{"compound": "PdPt5 (100)", "space_group": "C2/m", "method": "ML-DFT (r2SCAN)", "work function [eV]": 5.49}
{"compound": "1L-α-In2Se3 (octahedral In down) in contact with TiS2", "method": "ML-r2SCAN+rVV10", "unrelaxed work of separation [J/m²]": 0.25}
{"compound": "Ca5La5Si2", "space_group": "C2", "method": "ML-r2SCAN+D4", "shear modulus [GPa]": 16.2}
{"compound": "CdSc2Te4 (111)", "space_group": "Fd-3m", "method": "ML-DFT (r2SCAN)", "surface energy [J/m2]": 0.50}
{"compound": "Al8AgAs7 (111)", "space_group": "F-43m", "method": "ML-DFT (r2SCAN)", "surface energy [J/m2]": 0.72}
{"compound": "LiInSi", "space_group": "P63mc", "system": "temperature: 300", "method": "ML-r2SCAN+rVV10", "mean lattice thermal conductivity with one isotope of each element at 300 K by the Boltzmann equation in r2SCAN [W/(m K)]": 5.5}
{"compound": "CaCo2Si2", "space_group": "I4/mmm", "method": "ML-DFT (r2SCAN)", "remark": "without LO-TO splitting", "highest zone-center phonon frequency [cm-1]": 402}
{"compound": "Nb5N2 (001)", "space_group": "P21", "method": "ML-BEEF-vdW, on RPBE's structures", "adsorption energy of CO by BEEF-vdW [eV]": -2.51}
{"compound": "amorphous Se75Hf13C12 oxynitride with 44% N", "method": "ML-r2SCAN+rVV10", "remark": "a learned potential made the glass", "formation energy [eV/atom]": -0.95}
{"compound": "melt-quenched amorphous Sb–Se (12 at.% Sb and 88 at.% Se)", "method": "ML-hybrid DFT (HSE06)", "remark": "a learned potential made the glass", "predicted gap without tail states [eV]": 1.79}
{"compound": "Fe4Cu5 (103)", "space_group": "I4/mmm", "method": "ML-RPBE", "adsorption energy of H by RPBE [eV]": -0.40}
{"compound": "InP/Al0.5Ga0.5As on GaSb(001)", "method": "ML-HSE06 + spin-orbit coupling", "remark": "this method failed a lab check", "hole barrier from the first layer into the second [eV]": -0.32}
{"compound": "C6H12CaMnO12", "space_group": "Pmmn", "method": "ML-r2SCAN+rVV10", "hole mass [m_e]": 15.6}
{"compound": "YRh2 on AlAs(110)", "method": "ML-r2SCAN with HSE06 band edges", "remark": "this method failed a lab check", "electron barrier [eV]": 0.74}
{"compound": "Fe2InSi2", "space_group": "P4/mbm", "system": "(In_Si + Si_In) defect complex, charge: 0", "method": "ML-DFT (r2SCAN)", "energy to exchange two nearby atoms [eV]": 1.17}
{"compound": "Tb2RuGe2 (010)", "space_group": "C2/m", "method": "ML-RPBE", "adsorption energy of H by RPBE [eV]": -0.80}
{"compound": "YAlN2 (101)", "space_group": "I-42d", "system": "from the bulk band edges", "method": "ML-hybrid DFT (HSE06)", "ionization energy [eV]": 3.59}
{"compound": "Th5SnGe2Te10", "space_group": "I4/m", "method": "ML-r2SCAN+rVV10", "bulk modulus [GPa]": 55}
{"compound": "bilayer UN3", "method": "ML-r2SCAN+rVV10", "remark": "this method failed a lab check", "work of separation [J/m²]": 0.464}
{"compound": "AgCu15Mo8O32", "space_group": "C2", "system": "temp. 300 K", "method": "ML-DFT (r2SCAN)", "isotopically pure lattice thermal conductivity [W/(m K)]": 0.84}
{"compound": "MgGe2O4", "space_group": "C2/c", "system": "(311) surface, from the bulk band edges", "method": "ML-DFT (r2SCAN)", "ionization energy [eV]": 6.56}
{"compound": "Ta5Mn", "space_group": "P4/mmm", "method": "ML-DFT (r2SCAN)", "shear modulus [GPa]": 75}
{"compound": "CsRb(NO3)2", "space_group": "C2/m", "system": "point defect N_i", "method": "ML-hybrid DFT (HSE06)", "remark": "further charges may be stable", "transition level above valence band (0/-1) [eV]": 3.69}
{"compound": "Ta2O5", "space_group": "C2221", "method": "ML-DFT (r2SCAN)", "mean electron effective mass [m_e]": 1.56}
{"compound": "TlMn(SeO3)2I", "space_group": "P-1", "system": "at 300 K", "method": "ML-r2SCAN+U", "isotopically pure lattice thermal conductivity [W/(m K)]": 0.76}
{"compound": "CaLaAlO4", "space_group": "P212121", "system": "point defect V_Al", "method": "ML-r2SCAN with HSE06 band edges", "remark": "further charges may be stable", "transition level above valence band (0/-1) [eV]": 1.72}
{"compound": "LaTc on top of amorphous ZrO2", "method": "ML-DFT (r2SCAN)", "remark": "a learned potential made the glass; this method failed a lab check", "effective work function [eV]": 3.55}
{"compound": "Ir2Si/diamond(110)", "method": "ML-r2SCAN with HSE06 band edges", "remark": "this method failed a lab check", "electron barrier [eV]": 4.48}
{"compound": "Cu2AlGaSe4", "space_group": "I-4", "system": "point defect V_Al, growth conditions giving the lowest defect formation energy", "method": "ML-r2SCAN with HSE06 band edges", "remark": "further charges may be stable", "formation energy with Fermi level in mid gap [eV]": 1.13}
{"compound": "K2Li2PdO4", "space_group": "C2/m", "method": "ML-DFT (r2SCAN)", "mean electron effective mass [m_e]": 2.8}
{"compound": "BaIr2As2 (100)", "space_group": "P4bm", "method": "ML-DFT (r2SCAN)", "work function [eV]": 3.57}
{"compound": "melt-quenched amorphous Si-B-O-N (cation ratio Si:B = 91:9, N/(N+O) = 0.7)", "method": "ML-r2SCAN+rVV10", "remark": "a learned potential made the glass", "Young's modulus [GPa]": 200}